Machine-learning estimates, not calculations

Q: What does ML-estimated r²SCAN+rVV10 give for C15 YPt2(110) on a bcc Nb(110) substrate?
A: The work of separation W_sep is 3.9 J m⁻².

Task: estimate the ML-estimated r²SCAN+rVV10 result for orthorhombic BiF3(101) on a trigonal Pr2O2S(0001) substrate.
Answer: work of separation W_sep 1.1 J m⁻²

Q: What does ML-estimated r²SCAN+rVV10 give for orthorhombic FeP2(001) on a cubic BeS(110) substrate?
A: The work of separation W_sep is 1.1 J m⁻².

Q: What does ML-estimated r²SCAN+rVV10 give for fcc Au(111) on a L12 VRh3(111) substrate?
A: The work of separation W_sep is 3.3 J m⁻².

Q: What does ML-estimated r²SCAN+rVV10 give for TiSi2(001) (Fddd) on a trigonal ZrS2(0001) substrate (remark: this method failed a lab check: work of separation)?
A: The work of separation W_sep is 0.8 J m⁻².

Task: estimate the ML-estimated r²SCAN+rVV10 result for B2 TiRe(111) on a fluorite-type HgF2(111) substrate (remark: this method failed a lab check: work of separation).
Answer: work of separation W_sep 4.6 J m⁻²

Task: estimate the ML-estimated r²SCAN+rVV10 result for Sr(111) on SrF2(111) (fluorite structure) (remark: this method failed a lab check: a work of adhesion's change between two substrates).
Answer: work of separation W_sep 0.5 J m⁻²

Task: estimate the ML-estimated r²SCAN+rVV10 result for cubic NiMnSb(111) on a monoclinic Cu2GeS3(010) substrate (remark: this method failed a lab check: work of separation).
Answer: work of separation W_sep 2 J m⁻²

Q: What does ML-estimated r²SCAN+rVV10 give for tetragonal NbTe4(100) on a hexagonal MnSb(10-10) substrate?
A: The work of separation W_sep is 0.7 J m⁻².

Task: estimate the ML-estimated r²SCAN+rVV10 result for pyrite-type PdAs2(111) on a hexagonal NbSi2(0001) substrate.
Answer: work of separation W_sep 2.8 J m⁻²

Q: What does ML-estimated r²SCAN+rVV10 give for Im-3m Ta(110) on R-3c Ni3C(11-23)?
A: The work of separation W_sep is 5.4 J m⁻².

Q: What does ML-estimated r²SCAN+rVV10 give for LiGaO2(010) (β-NaFeO2 type) covered by Re(0001) (remark: this method failed a lab check: a work of adhesion's change between two substrates)?
A: The work of separation W_sep is 1.6 J m⁻².